Surrogate-model predictions

Task: estimate the ML-predicted HSE06 result for Co(i)^+2 in Y2O3 in Ia-3 (bixbyite).
Answer: migration energy 1.23 eV

Task: estimate the estimated HSE06 result for an extra, interstitial Cl atom beside Na substituting for Ga in zinc-blende GaAs in F-43m (remark: shallow levels aren't counted).
Answer: ε(+1/0) − E_V 0.03 eV

Task: estimate the ML-predicted HSE06 result for Te substituting Se and migrating via a Se vacancy carrying total charge +2 in ZnSe (zinc-blende).
Answer: rate-limiting migration barrier 1.8 eV

Task: estimate the surrogate HSE06 result for a nearest-neighbor pair of interstitial Mn and a Sc_Si substitution in 4H-SiC (remark: shallow levels aren't counted).
Answer: +2/+1 thermodynamic level (from VBM) 0.58 eV

Q: What does ML-predicted HSE06 give for C on N's site next to interstitial Cu in wurtzite GaN in P63mc?
A: The pair binding energy (C_N(0) + Cu_i(+1) → C_N–Cu_i(+1)) is 1.3 eV.

Task: estimate the ML-estimated HSE06 result for C on Al's site next to a vacancy of Al in θ-Al2O3 in C2/m.
Answer: charge-conserving binding energy for C_Al(+1) + v_Al(0) → C_Al–v_Al(+1) 1.01 eV

Q: What does ML-predicted r2SCAN give for mobile interstitial Ti [0] in CdTe (zinc-blende)?
A: The migration energy is 0.83 eV.

Task: estimate the ML-predicted HSE06 result for a single Na interstitial next to Li on the Al sublattice in wurtzite AlN.
Answer: fixed-charge binding energy for Li_Al(-1) + Na_i(+1) → Li_Al–Na_i(0) 1.34 eV

Q: What does ML-predicted r2SCAN give for migration of interstitial Ge in SnO in P4/nmm (tetragonal, charge -2)?
A: The diffusion barrier is 1.07 eV.

Task: estimate the estimated r2SCAN result for interstitial N atoms in charge state 0 in MgO in Fm-3m (rock-salt).
Answer: migration barrier 1.63 eV

Task: estimate the ML-HSE06 result for migration of the vanadium interstitial in AlAs (aluminum arsenide) (neutral).
Answer: migration barrier 1.5 eV

Task: estimate the estimated r2SCAN result for Ru on the Ni site paired with a Ni vacancy in fcc Ni.
Answer: rate-limiting migration barrier 1.36 eV